Estimates for ideal, clean interfaces

ML-r2SCAN+rVV10 predicts that B6As(10-11) covered by InAs(110) has a work of separation W_sep of 2 J/m^2.
ML-r2SCAN+rVV10 predicts that P63mc CdSe(11-20) on P2/c LuTaO4(010) has a work of separation W_sep of 0.5 J/m^2.
ML-r2SCAN+rVV10 gives TiO2(101) (P42/mnm) covered by LiPd(10-11) (remark: this method failed a lab check: work of separation) a work of separation W_sep of 1.9 J/m^2.
ML-r2SCAN+rVV10 predicts that Ir(111) covered by CoSn(20-21) has a work of separation W_sep of 4 J/m^2.
ML-r2SCAN+rVV10 gives Pm-3n Nb3Ge(100) on Pnma Co2Si(100) a work of separation W_sep of 5.5 J/m^2.
ML-r2SCAN+rVV10 gives Pd7Se2(001) covered by Mo2GaC(0001) a work of separation W_sep of 3.9 J/m^2.
ML-r2SCAN+rVV10 predicts that CuGaS2(110) covered by Na(110) (remark: this method failed a lab check: work of separation) has a work of separation W_sep of 1.1 J/m^2.
ML-r2SCAN+rVV10 gives GeS(100) covered by PbO(100) a work of separation W_sep of 0.4 J/m^2.